A machine-learned model estimated all of the following values to approximate the stated functional; they are not calculations or measurements. Some random noise has been added.

For reference, the estimated r2SCAN interfacial segregation energy (energy at the preferred interface site, taking the semiconductor interior as zero) for the Cu interstitial at the plane of contact between amorphous Zr0.6Tm0.4O1.54N0.17 and Si(001) (remark: an idealized interface; a learned potential made the glass) is -1.77 eV.
Note on the Ta(110)/AlF3(11-20) (rhombohedral trifluoride structure) stack with S impurities at 1.3e15 cm⁻² between the layers (remark: this method failed a lab check: a work of adhesion's change between two substrates): relaxed film-substrate work of separation with estimated r2SCAN+rVV10 is 0.5 J/m².
In the case of a pair of adjacent defects in fluorite CeO2 comprising the Au-on-Ce substitution and an extra Au atom between lattice sites (remark: all defects neutral), the binding energy from estimated HSE06 is about 3.3 eV.
The association energy (energy released on pairing, with all species neutral) obtained with estimated HSE06 for the 1NN complex of Mo at a site normally held by Hf with the Fe_i defect in polar orthorhombic HfO2 is 5.2 eV.
In the estimated HSE06 description of an extra F atom between lattice sites with Ti substituting for Ga as its nearest neighbour in zinc-blende GaP, the binding energy (cost of moving the two defects far apart, all species neutral) is 2.81 eV.
For the pairwise binding energy for C at an interstitial site as a nearest neighbour of interstitial vanadium in Ge (Fd-3m) (remark: all defects neutral), the estimated HSE06 value is 2.46 eV.
For the nearest-neighbour configuration of Cr at a site normally held by Al and the Zn interstitial in zinc-blende AlAs, we find the estimated HSE06 pairing energy (isolated neutral defects minus neutral pair, positive if bound) to be about 1.4 eV.
Within estimated r2SCAN, the work of separation after relaxation for the Ir(111)-on-Ta2O5(111) (B-type pentoxide structure) interface carrying 2.0 atoms/nm² of Cl (remark: not checked against measurements) comes to 0.0 J/m².
Based on estimated r2SCAN, the relaxed adhesion energy (work per area to split the interface, minimized over which surface keeps the impurity) for the Cu(111)-on-B-ended rhenium diboride-type ReB2(0001) interface carrying 13.8 atoms/nm² of S (remark: not checked against measurements) is estimated at about 0.6 J/m².
The estimated r2SCAN value of the segregation energy (final minus initial energy as the dopant leaves the semiconductor interior for the best interface site) for Sb at a site normally held by Si at the junction of amorphous Ta0.8Zr0.2O2.4 and SiGe3(001) (remark: an idealized interface; a learned potential made the glass) is about -0.4 eV.
Within the estimated r2SCAN approximation, the film-substrate work of separation (including relaxation, with the impurity remaining on the surface where it is more stable) for Ga(010) in contact with CrB-type TaB(111) across an interface containing 0.88 ML of F (remark: not checked against measurements) takes the value 1.1 J/m2.
The pair binding energy for Na at an interstitial site as a nearest neighbour of one Cr atom in an interstitial position in cuprite Cu2O (remark: all defects neutral), according to estimated HSE06, is 2.1 eV.
Turning to a vacancy left by a missing In atom as a nearest neighbour of Co at a site normally held by Ga in InGaZnO4, the estimated HSE06 pair binding strength (energy by which the neutral pair lies below its separate neutral constituents) amounts to about 0.76 eV.
The interfacial segregation energy (energy at the preferred interface site, taking the semiconductor interior as zero) that estimated r2SCAN assigns to Sn substituting for Ge placed at the Pd2Si-on-Ge(111) interface (remark: an idealized interface) is about -0.5 eV.
